Machine-learning estimates, not calculations

monoclinic zirconium dioxide, complex of B substituting for Zr and In substituting for Zr (BZr–InZr) by ML-predicted hybrid DFT (HSE06) (remark: shallow levels aren't counted) → transition level above valence band (+2/+1) 0.26 eV
sphalerite zinc telluride, complex of Hf substituting for Zn and a Mn interstitial defect (Hf_Zn–Mnᵢ) by ML-estimated hybrid DFT (HSE06) (remark: shallow levels aren't counted) → transition level above valence band (+1/0) 1.59 eV
alpha-quartz SiO2 [P3221], F on O's site next to interstitial O by surrogate hybrid DFT (HSE06) (remark: shallow levels aren't counted) → transition level above valence band (+1/0) 1.49 eV
InGaZnO4 [P2/m], Hf on Ga's site next to W on In's site, an ordered alloy by ML-hybrid DFT (HSE06) (remark: shallow levels aren't counted) → transition level above valence band (+3/+2) 2.32 eV